Formula & Symmetry & Case & Method & Remark & Result \\
\hline
HfIrPdMg & I-4m2 & - & ML-r²SCAN & - & Poisson's ratio σ 0.32 \\
orthorhombic Ho(TeO3)Cl & Pnma & at 300 K & ML-r²SCAN & - & frequency at which the normalised accumulated lattice thermal conductivity reaches 50% 40 cm^-1 \\
orthorhombic PbGaO(BO3) & Pnma & - & ML-r²SCAN & - & density of states effective mass for electrons 1.4 m_0 \\
trigonal CaY4MgAg2 & P-3m1 & - & ML-r²SCAN & - & spectral reflectance R(λ) at 650 nm 53 % \\
trigonal PrIrS & P-3m1 & - & ML-r2SCAN+rVV10 & - & E 114 GPa \\
Cu3Ga2 & P4/mbm & - & ML-r²SCAN & - & ρ_0 × λ 12 ×10⁻¹⁶ Ω m² \\
tetragonal InSn2As & I4/mmm & - & ML-r2SCAN+rVV10 & - & real part of the relative permittivity at 633 nm -27 \\
tetragonal Si5Ag6SnP10 & I-42m & - & ML-r²SCAN & - & electron polaron stabilization energy 5 meV \\
monoclinic Sr3Al2P4 & C2/c & - & ML-r²SCAN & - & binding energy E_pol of a hole polaron 37 meV \\
rhombohedral Sc2PbBi & R3m & - & ML-r²SCAN & - & E 76 GPa \\
Cu2InAlTe4 & I-4 & Pd on Al's site & ML-HSE06 & further charges may be stable & transition level ε(0/−1) measured down from the CBM 1.1 eV \\
ZnMnAg4 & P4/mmm & - & ML-r²SCAN & - & volume per atom 17 Å³/atom \\
monoclinic PtSb & C2/m & - & ML-r²SCAN & - & lowest bulk plasmon energy 16 eV \\
orthorhombic Sr3In & Cmcm & - & ML-r2SCAN+rVV10 & - & longitudinal elastic wave velocity (v_l) 3.0 km s⁻¹ \\
trigonal Sr3SeS2 & P-3m1 & at 300 K & ML-r2SCAN+rVV10 & - & phonon thermal conductivity 8 W/mK \\
monoclinic NaLa5V2O13 & C2/m & - & ML-r2SCAN shifted to the HSE06 gap & - & Abbe coefficient 32 \\